Provenance: each value below was estimated by a machine-learned model emulating the named method, and none was calculated or measured. Some random noise has been added.

Within ML-DFT-HSE06, the binding energy (positive if they attract) (between neutral defects) for a pair made of a substitutional C dopant and the Cr interstitial in diamond cubic Si (Fd-3m) comes to about 0.4 eV.
ML-DFT-HSE06 predicts the binding energy of the complex for neutral defects (positive = bound) for Be on Si's site next to Nb on Ge's site in zinc-blende SiGe (F-43m, an ordered alloy) to be about 1.76 eV.
In ML-r2SCAN+rVV10, the interfacial work of separation associated with Cu(111) bonded to SrF2(110) with sulfur at 0.72 monolayer coverage in between (remark: this method failed a lab check: a work of adhesion's change between two substrates) is about 0.4 J m⁻².
This section concerns In(101) deposited over boron at 11.4 atoms per nm² on NbSi2(0001) (remark: not checked against measurements), whose relaxed separation work in ML-DFT-r2SCAN is 1.08 J m⁻².
When an interstitial lithium atom at the buried interface of Sc0.8Y0.2O1.5-covered Si(001) (remark: an idealized interface; a learned potential made the glass) is treated with ML-DFT-r2SCAN, the segregation energy (best interface site versus semiconductor bulk, negative values favour pile-up) is -2.0 eV.
Property: total association energy (energy released when the vacancy and all dopants come together, all species neutral); system: a vacancy whose nearest neighbours include two In and one Sn in Ge (germanium); ML-DFT-HSE06 value: 2.88 eV.
The ML-DFT-HSE06 prediction for the binding energy (positive if they attract) (between neutral defects) of Cl_{i}–Sb_{N} in c-BN is about 2.2 eV.
